These notes report only estimates from a machine-learned model of what the named methods would give, not calculations or measurements. Some random noise has been added.

For the O vacancy adjacent to the Sr-on-In substitution in bixbyite In2O3 (remark: all defects neutral), we find the ML-estimated HSE06 pairwise binding energy to be 3.23 eV.
For a pair of adjacent defects in SiGe, ordered as zinc blende (the real alloy is random) comprising the P_Si substitutional defect and an extra N atom between lattice sites, the binding energy (energy released when two neutral defects form a neutral pair) expected from ML-estimated HSE06 is 0.8 eV.
The ML-estimated r2SCAN+rVV10 result for the relaxed work of separation (impurity left on the energetically preferred surface) of Tl(0001) bonded to molybdenum disilicide-type MoSi2(001) with 8.8e14 atoms/cm² of O in between (remark: this method has passed no lab check, and failed one on pairs that react) is 1.5 J/m2.
ML-estimated r2SCAN puts the work of separation after relaxation for W2B(101) (CuAl2 structure) coated with Sb(0001), with Si at an areal density of 5.9 nm^-2 at the boundary (remark: not checked against measurements) at about 0.46 J/m².
We report the ML-estimated HSE06 binding energy (energy released when two neutral defects form a neutral pair) for an extra C atom between lattice sites with Ba substituting for Si as its nearest neighbour in Si (Fd-3m) as 1.7 eV.
ML-estimated HSE06 predicts the pairing energy (isolated neutral defects minus neutral pair, positive if bound) for the 1NN complex of the Si_Mo substitutional defect with a single Re atom replacing Te in monolayer MoTe2 to be 2.2 eV.
The table lists the ML-estimated HSE06 pair stabilization energy (energy saved by combining two neutral defects into a neutral complex) for Si3N4 in which the Si vacancy has captured a single S interstitial as about 7.8 eV.
[ML-estimated HSE06] The binding energy (cost of moving the two defects far apart, all species neutral) for the Mn interstitial paired with substitutional Sr at nearest-neighbour distance in silicon is about 2.43 eV.
Note that the ML-estimated r2SCAN segregation energy per atom (most stable interface position minus a position inside the semiconductor) for substitutional Bi on the Si site sitting between the ZrMo2 film and the Si(001) surface (remark: an idealized interface) is -2.30 eV.
System: an interstitial Ti atom at the junction of Cr (bcc) and SiGe(001) (remark: an idealized interface); functional: ML-estimated r2SCAN; interface segregation energy: -2.2 eV.
Note that the ML-estimated HSE06 pair binding strength (energy by which the neutral pair lies below its separate neutral constituents) for the first-neighbour pair formed by Bi at a site normally held by O and one Cd atom in place of a host Ga atom in β-Ga2O3 is 2.1 eV.
Our ML-estimated r2SCAN estimate of the work of separation after relaxation for WO3(001) (monoclinic tungsten trioxide structure) covered first with N at an areal density of 8.3 nm^-2 and then with Pt(001) (remark: not checked against measurements) is about 0.04 J/m².
The best-site segregation energy for a single Te atom replacing Ge at the Ge(110) face beneath a layer of CaGe (remark: an idealized interface), according to ML-estimated r2SCAN, is -1.6 eV.
For interstitial Ag attached to the In3V cluster in Ge, the ML-estimated HSE06 interstitial binding energy (relative to the existing neutral cluster and a distant neutral interstitial, positive if bound) is about 2.1 eV.
Within ML-estimated r2SCAN+rVV10, the relaxed work of separation for an interface holding S impurities at 4.9e14 cm⁻² between TiN(001) and TaN-ended Ta2N(-12-11) (ε-Fe2N structure) (remark: this method has passed no lab check, and failed one on pairs that react) comes to about 0.63 J/m².
